Estimates, from a fitted model

Columns: ML-estimated Debye temperature [K]; ML-estimated volume per atom [Å³]; ML-estimated enthalpy of formation [eV/at.]
NbInPd2, 198 16.5 -0.44
ZnB1.2Si0.8Ir2, 339 12.1 -0.42
NaCeSb2, 197 29 -0.9
CaCoC2, 485 12.9 -0.19
O3SrW, 437 12.7 -2.6
Nb0.2678Se0.0112Cl0.732Co1.989, 307 14.4 -0.44
LiGa2Ge, 324 17.8 -0.24
LaPt2Rh2, 242 18.0 -0.62
In2NdO4Cl, 337 15.6 -2.4
SbAu, 151 23 -0.05
FeSb, 315 17.7 -0.08
La3(P3Ru4)2, 364 16.7 -0.9
LiLaF4, 372 12.8 -4.1
LuHg0.01Sb0.99Pd2, 208 18.5 -0.9
CoNiTe2, 251 18.3 -0.23
ZrFCo2, 356 12.9 -1.3
CeMo2Si2B, 409 15.9 -0.61
CuOs4P12, 490 15.0 -0.50
CeCrSb3, 213 25 -0.62
RbAs2Os2, 204 22 -0.22
Al2P3Au (F-43m, no. 216), 359 18.9 -0.48
LuNi2Al2Si, 407 14.9 -0.72
W3Ga, 407 15.3 -0.03
Zr5CrSb3, 297 21 -0.74